The ML-estimated mean atomic volume of La2Ba4PSbO12 equals 14.7 Å³.
Short answer: ML-estimated mean atomic volume of AgHgOI is 25.1 Å³.
pretty sure the ML-estimated mean atomic volume of Bi2FO4Tb is 15.45 Å³
"K2Rh3","ML-estimated average atomic volume","27.1 Å³ per atom"
Thanks — so DyCu2Sn has an ML-estimated volume per atom of 17.1 Å³, right?
Among its properties, TeW has an ML-estimated volume per atom of 22.2 Å³ per atom.
Here, MgFeC2 has an ML-estimated volume per atom of 9.41 Å³ per atom.
Per our discussion, AlH4Ba6SeBr3N2 has an ML-estimated volume per atom of 27.7 Å^3.